# Values estimated by a neural network for materials that may not exist (not simulated directly)

1. C₄H₈CuN₄O₈ (C2/c, monoclinic): ML-r2SCAN+rVV10 estimated band gap 1.71 eV
2. LiCrF6 (P-1): ML-r2SCAN+U estimated band gap 0.66 eV